{"formula": "Ca5Zn4Sn", "sg": "P4/mmm", "xc": "ML-r2SCAN", "energy of the lowest plasmon mode [eV]": 11.2}
{"formula": "Ag2Au6Bi", "sg": "C2/m", "xc": "ML-r2SCAN", "C_abs/V of a small sphere in water (400–700 nm) [μm²/μm³]": 20.0}
{"formula": "Ca8As6Pb4Se2S", "sg": "Fd-3m", "xc": "ML-r2SCAN+rVV10", "elastic stiffness C11 [GPa]": 100}
{"formula": "Zn2SnGe2Au32", "sg": "Cmmm", "xc": "ML-r2SCAN", "interband ε2 at 3 eV": 8.7}
{"formula": "CaPt2Sn", "sg": "P6_3/mmc", "xc": "ML-r2SCAN", "average volume per atom [Å3/atom]": 20.6}
{"formula": "Zn3Co2PtC", "sg": "Fd-3m", "xc": "ML-PBEsol", "Young's modulus of elasticity [GPa]": 201}
{"formula": "Sr3Fe2Mo2O12", "sg": "P1", "xc": "ML-r2SCAN+U", "energy separation to the next valence band of the same spin [eV]": 0.023}
{"formula": "Sr2CuO2Au", "sg": "R-3m", "xc": "ML-r2SCAN shifted to the HSE06 gap", "direct absorption onset at α = 10 μm⁻¹ [eV]": 3.20}
{"formula": "BaCoW2O8", "sg": "P-1", "xc": "ML-r2SCAN+U", "Debye temperature [K]": 305}
{"formula": "V2RhIr5", "sg": "P4/mmm", "xc": "ML-r2SCAN", "reflectance at a wavelength of 650 nm [%]": 67.5}
{"formula": "Cs6SrBr8", "sg": "R-3", "xc": "ML-r2SCAN+rVV10 shifted to the HSE06 gap", "589 nm birefringence": 0.0026}
{"formula": "MgAu6In", "sg": "Fmmm", "xc": "ML-r2SCAN", "average volume per atom [Å3/atom]": 17.9}